Output of a DFT surrogate for possibly hypothetical materials

[ML-r²SCAN] film of ScCu2Ga on GaAs (001): interfacial energy σ = 0.11 J/m2
[ML-HSE06 with spin-orbit coupling where it matters, over all directions] molybdenum iron phosphide MoFe2P12 [Pbcn]: average electron effective mass = 0.63 m₀
[ML-r²SCAN] Ti7CoRuAu7 intermetallic [P-4m2]: predicted bandgap energy = 0.00 eV
[ML-r²SCAN] beryllium gallium telluride BeGa2Te2 [P-1]: r2SCAN electronic dielectric constant = 12.3
[ML-r2SCAN+rVV10] B10H18P2Al [C2/c]: average electron effective mass = 3.0 m₀
[ML-r2SCAN+rVV10 with HSE06 band edges] TiSi2 (010) [Cmcm] deposited on MgF2 (110) (remark: this method failed a lab check): Schottky barrier to the conduction band = 2.12 eV
[ML-r²SCAN] Y2PtSn intermetallic [P21/m]: predicted bandgap energy = 0.00 eV
[ML-r²SCAN] bcc molybdenum, isolated Cu solute atom: solution energy relative to the elemental solute = 1.12 eV
[ML-RPBE] Sr8Co16SbAs7N8 [P-3m1], (0001) surface: RPBE-calculated hydrogen adsorption energy ΔE_H* = -0.50 eV
[ML-r²SCAN] WSi2 on In2AsP(110): interfacial energy σ = 1.87 J/m2
[ML-DD-RSH-CAM] barium magnesium oxide BaMgO2 [Cmcm], Li incorporated on the Mg sublattice (LiMg) (remark: further charges may be stable): (0/-) charge transition level above the VBM = 2.02 eV
[ML-r2SCAN+rVV10] melt-quenched amorphous 57.9In2O3·34.7ZnO·7.4B2O3 (remark: a learned potential made the glass): E-modulus = 102 GPa
[ML-r2SCAN+rVV10] Sm2O2S (01-11) with a PrOI (001) overlayer (remark: this method failed a lab check): separation work = 0.32 J/m2
[ML-HSE06 with spin–orbit coupling] AlGaSb (Al fraction 0.9375)–AlSb heterointerface, pseudomorphic on InP(001) (remark: this method failed a lab check): conduction band step from Al0.9375Ga0.0625Sb to AlSb = -0.02 eV
[ML-HSE06 with spin–orbit coupling] In0.0625Al0.0625Ga0.875P–GaAs heterointerface, pseudomorphic on GaAs(001) (remark: this method failed a lab check): conduction band step from In0.0625Al0.0625Ga0.875P to GaAs = -0.06 eV
[ML-r2SCAN and r2SCAN+rVV10] Pr2Mg2PbSeS5 [P4/mmm]: electronic contribution to the dielectric constant = 7.80